# Neural-network predictions (not simulated directly)

crystal & space group & system & method & remark & result \\
\hline
stannite SnMgCu$_2$S$_4$ & - & Mg$_\text{Cu}$ & ML-HSE06 & further charges may be stable & (+1/0) charge transition level above the VBM 1.44 eV \\
orthorhombic IrBaO$_2$ & Cmcm & (110)-oriented surface & ML-RPBE & - & O adsorption energy (RPBE) 1.56 eV \\
tetragonal Ir$_3$NiSc$_3$LaCa$_3$ & I4/mmm & - & ML-r2SCAN & - & shear modulus μ 24.6 GPa \\
rhombohedral AgY$_2$Cl$_7$ & R$\bar{3}$m & - & ML-r2SCAN & - & m$_h$ 5.1 m₀ \\
monolayer SnS2 on Ag(111) & - & - & ML-r2SCAN+rVV10 & - & work of separation without relaxation 0.88 J/m2 \\
Cmcm TiSi2(001) on I4/mcm KN3(112) & - & - & ML-r2SCAN+rVV10 with HSE06 band edges & this method failed a lab check & electron barrier height 2.46 eV \\
V9C4O2 & P-3c1 & - & ML-r2SCAN & - & shear modulus μ 142 GPa \\
monoclinic TaFrBr$_6$ & C2/c & - & ML-r2SCAN+rVV10 & - & m$_e$* 2.34 m₀ \\